{"compound": "Li12Sn3Te8Se4", "space_group": "Pnc2", "method": "ML-DFT (r2SCAN)", "strongest infrared line's intensity [km/mol]": 944}
{"compound": "hexagonal NaCaNb3O9", "space_group": "P-6c2, no. 188", "method": "ML-DFT (r2SCAN)", "strongest infrared line's intensity [km/mol]": 4859}
{"compound": "monoclinic BaTbRbSe3", "space_group": "C2/m, no. 12", "method": "ML-r²SCAN+rVV10 and r²SCAN", "strongest infrared line's intensity [km/mol]": 288}
{"compound": "hexagonal Gd2MgVO6", "space_group": "P-62m, no. 189", "method": "ML-r²SCAN+U and HSE06", "strongest infrared line's intensity [km/mol]": 1814}
{"compound": "monoclinic Gd3Zr3IrO13", "space_group": "C2/c, no. 15", "method": "ML-r²SCAN and HSE06", "strongest infrared line's intensity [km/mol]": 2917}
{"compound": "monoclinic Cd9Cu2Ni4O14", "space_group": "C2/m, no. 12", "method": "ML-DFT (r2SCAN)", "strongest infrared line's intensity [km/mol]": 3118}
{"compound": "MgBr2", "space_group": "P-3m1", "method": "ML-r²SCAN+rVV10 and r²SCAN", "strongest infrared line's intensity [km/mol]": 530}
{"compound": "tetragonal ZrTl3As3Se11", "space_group": "I4/m, no. 87", "method": "ML-r²SCAN+rVV10 and r²SCAN", "strongest infrared line's intensity [km/mol]": 1228}
{"compound": "monoclinic Ra2Zr3S8", "space_group": "C2/m, no. 12", "method": "ML-r²SCAN+rVV10 and r²SCAN", "strongest infrared line's intensity [km/mol]": 2025}
{"compound": "Mg2TaO4", "space_group": "P3m1", "method": "ML-DFT (r2SCAN)", "strongest infrared line's intensity [km/mol]": 1158}
{"compound": "CrSi2O5", "space_group": "C2/m", "method": "ML-r²SCAN+U and HSE06", "strongest infrared line's intensity [km/mol]": 1313}
{"compound": "monoclinic Mg4GaH12C12O8", "space_group": "P21, no. 4", "method": "ML-r²SCAN+rVV10 and r²SCAN", "strongest infrared line's intensity [km/mol]": 1557}
{"compound": "cubic Ca2AuScO6", "space_group": "Fm-3m, no. 225", "method": "ML-DFT (r2SCAN)", "strongest infrared line's intensity [km/mol]": 4333}
{"compound": "tetragonal InGe2Mo3O9", "space_group": "P-4m2, no. 115", "method": "ML-r²SCAN+U and HSE06", "strongest infrared line's intensity [km/mol]": 3067}
{"compound": "monoclinic Tb(NO3)3", "space_group": "P21/c, no. 14", "method": "ML-DFT (r2SCAN)", "strongest infrared line's intensity [km/mol]": 1640}
{"compound": "trigonal HfW2O8", "space_group": "P-3m1, no. 164", "method": "ML-r²SCAN+rVV10 and r²SCAN", "strongest infrared line's intensity [km/mol]": 7889}
{"compound": "monoclinic Cd(H2PO2)2", "space_group": "C2/c, no. 15", "method": "ML-r²SCAN+rVV10 and r²SCAN", "strongest infrared line's intensity [km/mol]": 976}
{"compound": "rhombohedral Pr24Ir7RuO48", "space_group": "R-3, no. 148", "method": "ML-DFT (r2SCAN)", "strongest infrared line's intensity [km/mol]": 5677}
{"compound": "Ge2SeS", "space_group": "P-4m2", "method": "ML-DFT (r2SCAN)", "strongest infrared line's intensity [km/mol]": 998}
{"compound": "Gd3IrO6", "space_group": "R-3", "method": "ML-DFT (r2SCAN)", "strongest infrared line's intensity [km/mol]": 1990}
{"compound": "Zn2NCl", "space_group": "Pnma", "method": "ML-DFT (r2SCAN)", "strongest infrared line's intensity [km/mol]": 367}
{"compound": "orthorhombic BaLa4Al4TiO15", "space_group": "Cmmm, no. 65", "method": "ML-DFT (r2SCAN)", "strongest infrared line's intensity [km/mol]": 3686}
{"compound": "cubic Mg2Ru2O7", "space_group": "Fd-3m, no. 227", "method": "ML-r²SCAN and HSE06", "strongest infrared line's intensity [km/mol]": 8626}
{"compound": "Gd2Ge2Se7", "space_group": "P41212", "method": "ML-r²SCAN and HSE06", "strongest infrared line's intensity [km/mol]": 408}
{"compound": "tetragonal AuMgVO5", "space_group": "P-42m, no. 111", "method": "ML-DFT (r2SCAN)", "strongest infrared line's intensity [km/mol]": 2712}
{"compound": "cubic Si3Sb4Se12", "space_group": "I-43d, no. 220", "method": "ML-DFT (r2SCAN)", "strongest infrared line's intensity [km/mol]": 2620}
{"compound": "monoclinic Ca6GaAs5", "space_group": "C2, no. 5", "method": "ML-DFT (r2SCAN)", "strongest infrared line's intensity [km/mol]": 658}
{"compound": "cubic Ra2FeNbO6", "space_group": "Fm-3m, no. 225", "method": "ML-r²SCAN+U", "strongest infrared line's intensity [km/mol]": 8492}
{"compound": "triclinic Li2BeSiNiPb26S31", "space_group": "P-1, no. 2", "method": "ML-DFT (r2SCAN)", "strongest infrared line's intensity [km/mol]": 2499}
{"compound": "monoclinic Na12Be3Si7GeS24", "space_group": "Cc, no. 9", "method": "ML-DFT (r2SCAN)", "strongest infrared line's intensity [km/mol]": 1303}
{"compound": "trigonal CsBiBrNF7", "space_group": "P3m1, no. 156", "method": "ML-DFT (r2SCAN)", "strongest infrared line's intensity [km/mol]": 1004}
{"compound": "cubic CsC10", "space_group": "Im-3, no. 204", "method": "ML-DFT (r2SCAN)", "strongest infrared line's intensity [km/mol]": 772}